Machine-learning estimates, not calculations

P4/mmm CoPt(100) on Pm-3m HoRh(110)
functional: surrogate r²SCAN+rVV10
work of separation: 4.03 J/m²

thallium chloride (100) on top of rubidium fluoride (100)
functional: surrogate r²SCAN+rVV10
work of separation: 0.26 J/m²

Co2FeAl(100) on top of lead fluoride (110)
functional: surrogate r²SCAN+rVV10
remark: this method failed a lab check: work of separation
work of separation: 1.26 J/m²

R-3m LiPb(11-20) on F-43m AlAs(110)
functional: surrogate r²SCAN+rVV10
remark: this method failed a lab check: work of separation
work of separation: 0.66 J/m²

P6/mmm LaCu2(10-11) on Pm-3m BaNbO3(110)
functional: surrogate r²SCAN+rVV10
work of separation: 1.44 J/m²

P213 CoSi(100) on I4/mcm W2B(101)
functional: surrogate r²SCAN+rVV10
work of separation: 4.75 J/m²

nickel carbide (11-23) on top of ruthenium diphosphide (010)
functional: surrogate r²SCAN+rVV10
remark: this method failed a lab check: work of separation
work of separation: 3.33 J/m²

iridium(110) on top of zinc phosphide (001)
functional: surrogate r²SCAN+rVV10
remark: this method failed a lab check: work of separation
work of separation: 3.45 J/m²

Pnma Nb2C(100) on I-42d AgGaTe2(101)
functional: surrogate r²SCAN+rVV10
remark: this method failed a lab check: work of separation
work of separation: 2.28 J/m²

palladium(100) on top of YPt2(110)
functional: surrogate r²SCAN+rVV10
work of separation: 3.4 J/m²

copper indium telluride (001) on top of zinc chloride (010)
functional: surrogate r²SCAN+rVV10
work of separation: 0.77 J/m²

PdHg(110) on top of molybdenum mononitride (10-11)
functional: surrogate r²SCAN+rVV10
work of separation: 2.22 J/m²

technetium(0001) on top of K2Pt(111)
functional: surrogate r²SCAN+rVV10
remark: this method failed a lab check: work of separation
work of separation: 0.71 J/m²

CoAl(110) on B2O3(01−11) (trigonal boria structure)
functional: surrogate r²SCAN+rVV10
remark: this method failed a lab check: a work of adhesion's change between two substrates
work of separation: 0.42 J/m²

tetrapalladium sulfide (001) on top of TmMg(100)
functional: surrogate r²SCAN+rVV10
work of separation: 4.68 J/m²

Fm-3m ScB12(110) on Fd-3m LaNi2(110)
functional: surrogate r²SCAN+rVV10
work of separation: 4.45 J/m²

Pt3Sn(111) deposited on calcium tungstate (112)
functional: surrogate r²SCAN+rVV10
remark: this method failed a lab check: a work of adhesion's change between two substrates
work of separation: 0.66 J/m²

antimony trisulfide (100) on top of SiGe(110)
functional: surrogate r²SCAN+rVV10
work of separation: 1.01 J/m²

YbHg(100) on top of Mo3Ga(111)
functional: surrogate r²SCAN+rVV10
work of separation: 2.87 J/m²

Y3TaO7(010) on top of Sr2ZnN2(001)
functional: surrogate r²SCAN+rVV10
work of separation: 1 J/m²

lanthanum monotelluride (100) on top of BiAlO3(11-20)
functional: surrogate r²SCAN+rVV10
remark: this method failed a lab check: work of separation
work of separation: 1.72 J/m²

P63/mmc Co(0001) on F-43m YPtSb(110)
functional: surrogate r²SCAN+rVV10
remark: this method failed a lab check: work of separation
work of separation: 2.61 J/m²

calcium(001) deposited on polar orthorhombic hafnia-structured zirconia(100)
functional: surrogate r²SCAN+rVV10
remark: this method failed a lab check: a work of adhesion's change between two substrates
work of separation: 1.51 J/m²

body-centered cubic tungsten(111) on top of aluminum phosphide (111)A
functional: surrogate r²SCAN+rVV10
remark: this method failed a lab check: work of separation
work of separation: 3.61 J/m²

rhodium(110) on top of cadmium chloride (0001)
functional: surrogate r²SCAN+rVV10
remark: this method failed a lab check: work of separation
work of separation: 0.54 J/m²

I4/mmm TiAl3(001) on Fm-3m Be2C(111)
functional: surrogate r²SCAN+rVV10
remark: this method failed a lab check: work of separation
work of separation: 2.02 J/m²

aluminum antimonide (110) on top of Bi2In4S9(001)
functional: surrogate r²SCAN+rVV10
work of separation: 0.76 J/m²

K(110) on SrSnO3(001) (orthorhombic perovskite structure)
functional: surrogate r²SCAN+rVV10
remark: this method failed a lab check: a work of adhesion's change between two substrates
work of separation: 1.4 J/m²

I-4 Ti3Ge(110) on Pnma Ni2Si(001)
functional: surrogate r²SCAN+rVV10
work of separation: 3.9 J/m²

Ta4N5(100) on top of wurtzite copper(I) iodide (10-10)
functional: surrogate r²SCAN+rVV10
remark: this method failed a lab check: work of separation
work of separation: 1.26 J/m²

La(111) on NbSi2(0001) (C40 structure)
functional: surrogate r²SCAN+rVV10
remark: this method has passed no lab check, and failed one on pairs that react
work of separation: 2.87 J/m²

LaZn5(0001) on top of SrMg2Bi2(0001)
functional: surrogate r²SCAN+rVV10
remark: this method failed a lab check: work of separation
work of separation: 1.44 J/m²